Estimated by a model fitted to DFT

When the La-on-Hf substitution and one Be atom in place of a host Hf atom on neighbouring sites in HfO2 in Pca21 is calculated with ML-predicted HSE06 (remark: shallow levels aren't counted), the (-1/-3) level measured from the valence band maximum is 1.97 eV. When La at an In site next to Li in place of one In atom in bixbyite In2O3 is calculated with estimated HSE06 (remark: shallow levels aren't counted), the energy of the 0/-1 transition above the valence band top is 1.23 eV. We ran ML-estimated HSE06 on a Ca atom occupying a La site paired with a Fe atom at an interstitial site in hexagonal La2O3 (remark: shallow levels aren't counted) and found that its location of ε(+3/+2) above the valence band edge is 1.07 eV. When Zn in place of one Al atom beside In on the La site in rhombohedral LaAlO3 is calculated with surrogate HSE06 (remark: shallow levels aren't counted), the (+1/0) level measured from the valence band maximum is 0.51 eV. When the Hf_Si-Fe_i complex in β-Si3N4 in P63/m is calculated with ML-predicted HSE06 (remark: shallow levels aren't counted), the -1/-2 level relative to the VBM is 4.83 eV. When the Cu_i-F_i pair in α-quartz SiO2 is calculated with surrogate HSE06 (remark: shallow levels aren't counted), the transition level above valence band (0/-2) is 6.74 eV. We ran ML-HSE06 on the nearest-neighbour configuration of one Zr atom in place of a host Al atom and the Br_As substitutional defect in zinc-blende AlAs (remark: shallow levels aren't counted) and found that its ε(+3/+2) − E_V is 0.75 eV. When Mg on Ga's site next to W on Ga's site in α-GaN is calculated with ML-estimated HSE06 (remark: shallow levels aren't counted), the transition level above valence band (+2/+1) is 1.64 eV. We ran ML-predicted HSE06 on a nearest-neighbor pair of a Zr_Mo substitution and Ti substituting for Mo in 2H-MoS2 in P63/mmc (remark: shallow levels aren't counted) and found that its -2/-3 charge-state transition energy above the VBM is 1.04 eV. When interstitial Fe next to interstitial Li in sphalerite ZnSe is calculated with estimated HSE06 (remark: shallow levels aren't counted), the transition level above valence band (+3/+2) is 0.1 eV. We ran surrogate HSE06 on the nearest-neighbour pair of Be occupying one Al site and Se at a site normally held by O in theta-Al2O3 (remark: shallow levels aren't counted) and found that its transition level for +3/+1 relative to the VBM is 0.94 eV. We ran ML-estimated HSE06 on Ca on Hf's site next to interstitial H in Hf0.5Zr0.5O2 in hafnia's polar orthorhombic form, with Hf and Zr in alternate (001) planes (remark: shallow levels aren't counted) and found that its transition level above valence band (+1/-1) is 0.98 eV.